Calculated results with some random noise added

approximate HSE06 gives Mo on In's site next to a vacancy of In in bixbyite In2O3 (space group Ia-3) a binding energy of the neutral pair of 3.8 eV.